Machine-learning estimates, not calculations

I-42d CuBS2(101) on I41/a BaAu2O4(101) was studied in surrogate r²SCAN+rVV10, where its work of separation equals 0.8 J/m².
Within surrogate r²SCAN+rVV10, I-4 Cu2ZnSnS4(100) on Pnma GeS(001) is found to have a work of separation of 0.6 J/m².